These calculated values have been blurred a little, so none is exact.

As for the interface of Si0.75Ge0.25 on Si(001) (remark: the alloy is an ordered stand-in), the valence band discontinuity ΔE$_{v}$ (positive if higher in Si$_{0.75}$Ge$_{0.25}$) with approximate r²SCAN comes out at about 0.14 eV.
Checked the approximate r²SCAN highest saddle-point energy for solute jumps for migration of the $\mathrm{F_{O}}$–$\mathrm{V_{O}}$ pair in tetragonal tin monoxide (charge state +1) and got 1.44 eV.
Approximate r²SCAN migration barrier in the (0 0 1) plane for Ga migration by the vacancy mechanism in SiC (P63mc, 4H, on Si's site, paired with a vacancy of Si, charge -2, unpaired electrons: 3) (remark: The lowest form has the vacancy as far from the guest as the definition allows, so they may repel, and be kept together only by the definition; At the lowest form or the saddle a carrier is only weakly bound, and spreads over much of the supercell; If the spin changes on the way, to 1 unpaired electrons, the barrier in r2SCAN could be as low as 3.64 eV; If the spin changes on the way, to 1 unpaired electrons, the barrier in HSE06 could be as low as 3.52 eV): 3.34 eV.
The approximate HSE value of the (2+/0) thermodynamic transition level below the conduction band edge for the Al–H complex ($\mathrm{Al_{Zn}}$–$\mathrm{H_{i}}$) in zinc blende ZnS is about 2.1 eV.
When a LaIr$_{2}$/GaAs(001) Schottky junction (remark: this method failed its lab check) is treated with approximate r2SCAN with HSE06 band edges, the p-type barrier height is 0.08 eV.
The energy of the lowest-lying structure found with net charge -2 and pair distance 4.24 Å, referenced to the closest pair for La on Hf's site next to N on O's site in HfSiO4 (I41/amd), according to approximate r²SCAN, is about -0.3 eV.
Question: For InSe(0001) (P6$_{3}$/mmc)/Y$_{2}$SiO$_{5}$(10$\bar{1}$), what is the valence band discontinuity ΔE$_{v}$ (positive if higher in InSe) in approximate r2SCAN+rVV10 with HSE06 band edges? Answer: 1.64 eV.
Going by approximate PBE0, the (+/0) thermodynamic transition level above the valence band edge for the Mg–S complex ($\mathrm{Mg_{B}}$–$\mathrm{S_{N}}$) in zinc blende boron nitride should be 0.8 eV.
If approximate r²SCAN is used for the Zr–vacancy complex ($\mathrm{Zr_{Ga}}$–$\mathrm{V_{Ga}}$) in beta-gallium oxide (remark: the host may rearrange around Zr_Ga–v_Ga(+1); Zr_Ga–v_Ga can rearrange into a lower defect; v_Ga can rearrange into a lower defect), the resulting pair binding energy (positive = bound) for $\mathrm{Zr_{Ga}}$[+] + $\mathrm{V_{Ga}}$[0] ⇌ ($\mathrm{Zr_{Ga}}$-$\mathrm{V_{Ga}}$)[+] is about 0.82 eV.
The entry for a-SiO$_{2}$ covered by HfTl (remark: a learned potential made the glass) records the approximate r²SCAN unrelaxed W$_{sep}$ as 0.07 J m⁻².
Within the approximate r²SCAN approximation, the 3D migration energy barrier E$_{m}$ for Zr diffusing interstitially in zinc blende aluminum arsenide (charge state +1, unpaired electrons: 3) (remark: If the spin changes on the way, to 1 unpaired electrons, the barrier in r2SCAN could be as low as 1.82 eV) takes the value about 2.86 eV.
Going by approximate PBE0, the pair binding energy (positive = bound) for $\mathrm{In_{Hf}}$[+] + $\mathrm{Zr_{Hf}}$[0] ⇌ ($\mathrm{In_{Hf}}$-$\mathrm{Zr_{Hf}}$)[+] for the In–Zr complex ($\mathrm{In_{Hf}}$–$\mathrm{Zr_{Hf}}$) in monoclinic hafnium oxide (P2$_{1}$/c, monoclinic) (remark: the host may rearrange around In_Hf(+1)) should be about -0.3 eV.
Entry for interstitial F at the AlAs/GaAs(001) interface (1.56 x 10^14 cm^-2): approximate HSE E$_{seg}$ (relative to bulk AlAs) = about -0.13 eV.
Method: approximate HSE; property: pair binding energy (positive = bound) for neutral defects; structure: the Hf–W complex ($\mathrm{Hf_{In}}$–$\mathrm{W_{In}}$) in InGaZnO$_{4}$ (IGZO) (P2/m, monoclinic, ordered alloy); value: about 0.22 eV.
Result for monolayer Bi$_{2}$Te$_{2}$S stacked on monolayer phosphorene (remark: this method failed a lab check: barrier for holes), approximate r2SCAN+rVV10 with HSE06 band edges level, valence band discontinuity ΔE$_{v}$ (positive if higher in phosphorene): about -0.16 eV.
Q: What is the approximate HSE pair binding energy (positive = bound) for neutral defects for B at the Si position complexed with vanadium at the Si position in 4H-silicon carbide? A: about 1.36 eV.
For a system consisting of Re(0001) on ZrSiO4(100) (zircon structure), the approximate r2SCAN+rVV10 with HSE06 band edges n-type barrier height is 2.2 eV.
